Learned estimates of DFT results for possibly hypothetical materials (not simulated directly)

ML-r²SCAN+rVV10 predicts that rutile RuO2(110) on a fcc Th(111) substrate has a shortest distance across of 2.1 Å.
ML-r²SCAN+rVV10 gives cubic LaMg(110) on a rhombohedral SrCN2(01-12) substrate, lattice match 2 a shortest distance across of 2.3 Å.
ML-r²SCAN+rVV10 gives tetragonal CdZnTe2(100) [zincblende (110)] on a cubic La(111) substrate a shortest distance across of 3.0 Å.
ML-r²SCAN+rVV10 gives bcc Ta(100) on a monoclinic Gd3BiO3(001) substrate a shortest distance across of 2.2 Å.